Rough figures, taken from calculations and perturbed at random.

With exchange and correlation described by approximate DFT (r2SCAN), the segregation energy E_seg from the GaAs interior for interstitial F at the In0.25Ga0.75As/GaAs(001) interface (sheet concentration of 0.78×10¹⁴ atoms/cm²) is -0.2 eV.
Entry for Mo-vacancy-assisted migration of Mo-site Cr in Mo (No. 229, bcc): approximate DFT (r2SCAN) activation energy of diffusion = 4.4 eV.
At the approximate DFT (r2SCAN) level, the (0/1+) thermodynamic transition level above the valence band edge for As(Si)–V(O) in alpha-quartz SiO2 (No. 154) (remark: the host may rearrange around As_Si–v_O(+1)) is 3.73 eV.
For Ni migration by the vacancy mechanism in Ag (Fm-3m, fcc, on Ag's site, paired with a vacancy of Ag), approximate DFT (r2SCAN) gives the activation energy of diffusion as 1.56 eV.
Next is Mn(Ga)–V(Ga) in wurtzite GaN (No. 186), where approximate hybrid DFT (HSE06) puts the binding energy of the complex for neutral pair from neutral constituents (energy cost of separating the pair) at about 1.2 eV.
With exchange and correlation described by approximate r2SCAN+rVV10, the interface separation energy for C2/m Lu2Si2O7(110) on F-43m ZnS(110) is 1.0 J/m^2.
For F(O)–F(O) in c-In2O3, we find the approximate hybrid DFT (HSE06) binding energy of the complex for neutral pair from neutral constituents (energy cost of separating the pair) to be about -0.42 eV.
Within the approximate hybrid DFT (HSE06) approximation, the (2−/1−) thermodynamic transition level below the conduction band edge for Cd(Ga)–Mn(Ga) in wurtzite GaN (No. 186) takes the value 1.20 eV.
The approximate hybrid DFT (HSE06) data give the metastable (3+/4+) thermodynamic transition level below the conduction band edge for N(O)–Sr(Hf) in ferroelectric orthorhombic HfO2 (remark: the host may rearrange around N_O–Sr_Hf(+3)) as about 5.37 eV.
We consider interstitial vanadium diffusion in InP (No. 216, zinc-blende, doubly positive, unpaired electrons: 3), for which the approximate hybrid DFT (HSE06) E_mig for 3D diffusion is 0.73 eV.
